Rough figures, taken from calculations and perturbed at random

approximate HSE06 run on silicon, Sb on Si's site next to a vacancy of Si finished: thermodynamic charge transition level (+1/0) from the valence band = 0.15 eV
approximate HSE06 run on hafnon, HfSiO4, complex of La on the Hf site and Y replacing a Hf atom finished: -1/-2 ionization level above the VBM = 1.05 eV
approximate HSE06 run on fluorite CaF2, Zn on the Ca site paired with a Ca vacancy carrying total charge -2 finished: migration barrier (in all three dimensions) = 1.88 eV
approximate HSE06 run on monoclinic HfO2, substitutional Ba on the Hf sublattice next to a H_i interstitial (remark: the host may rearrange around Ba_Hf(0)) finished: charge-neutral pair binding energy = 4.53 eV
approximate HSE06 run on zinc-blende SiGe in F-43m, P_Ge-O_i pair, an ordered alloy finished: binding energy (positive if they attract) (P_Ge(+1) + O_i(0) + 2 e⁻ → P_Ge–O_i(-1)) = 1.08 eV
approximate HSE06 run on hexagonal La2O3 in P-3m1, F_O-V_La pair (remark: the host may rearrange around F_O–v_La(+1); the host may rearrange around F_O–v_La(0); F_O–v_La can rearrange into a lower defect) finished: E_C − ε(+1/0) = 4.28 eV
approximate HSE06 run on bixbyite In2O3, Mg on In's site next to W on In's site finished: binding energy (positive if they attract) (between neutral defects) = 3.2 eV
approximate HSE06 run on cubic GaAs, C atom occupying an As site paired with substitutional N on the As sublattice finished: energy lowering upon pairing, C_As(-1) + N_As(0) → C_As–N_As(-1) = -0.13 eV
approximate HSE06 run on zinc-blende GaSb, 1NN complex of one Ga atom in place of a host Sb atom with Ga occupying one Sb site finished: binding energy for E_F pinned at mid-gap = -0.56 eV
approximate HSE06 run on β-Si3N4 in P63/m, C on Si's site next to interstitial O (remark: C_Si–O_i(+2) can rearrange into a lower defect; C_Si–O_i(0) can rearrange into a lower defect; C_Si–O_i can rearrange into a lower defect; the host may rearrange around C_Si–O_i(+2)) finished: CBM-referenced depth of ε(+2/0) = 5.85 eV
approximate HSE06 run on BN, +2 state of Mn_i, zinc-blende, unpaired electrons: 1 (remark: If the spin changes on the way, to 3 unpaired electrons, the barrier in r2SCAN could be as low as 2.72 eV; If the spin changes on the way, to 3 unpaired electrons, the barrier in HSE06 could be as low as 2.59 eV) finished: migration energy (in all three dimensions) = 2.84 eV
approximate r2SCAN run on GaN in P63mc, vacancy-mediated beryllium diffusion, wurtzite, on Ga's site, paired with a vacancy of Ga, charge -4 (remark: The guest and the vacancy have formal charges of one sign, so they may repel, and be kept together only by the definition) finished: energy barrier for diffusion (excluding formation) (within the (0 0 1) plane) = 1.83 eV